Estimates, from a fitted model

Columns: ML-estimated energy of formation [eV/atom]; ML-estimated thermal conductivity [W/m·K]; ML-estimated bulk modulus [GPa]; ML-estimated melting point [K]; ML-estimated shear modulus [GPa]
CsO3Te: -1.48, 1.7, 67, 1137, 32.4
InCl3: -1.40, 1.7, 13.4, 681, 7.8
NaSc3Fe3F19: -3.33, 2.9, 40.8, 1131, 28.4
CaSc2: -0.04, 27, 38.1, 1268, 19.7
Nd3MgCo3SeS9: -1.47, 1.2, 75, 1431, 36.8
CeO3: -2.86, 5.0, 128, 1712, 55
MoCoPb2O6: -1.59, 1.5, 89, 1263, 36.5
Ca6ZrO8: -3.41, 4.6, 108, 2575, 74
In2Si: 0.04, 34, 52, 558, 17.2
Na3Mo2S6 (R-3): -0.99, 2.4, 35.6, 1023, 17.5
LiF3: -1.51, 2.8, 20.8, 354, 14.6
TiSiO4: -3.20, 6.1, 173, 1677, 89
Cs3CrSbF9: -2.87, 0.65, 22.5, 896, 11.4
V3GaO9: -2.28, 3.1, 44.9, 1084, 29.7
EuI3: -1.50, 1.0, 17.0, 841, 8.4
YbIn12As4P9: -0.39, 5.9, 64, 1220, 28.9